Sn2Y (#166) by ML-r²SCAN+rVV10 → Young's modulus of elasticity 85 GPa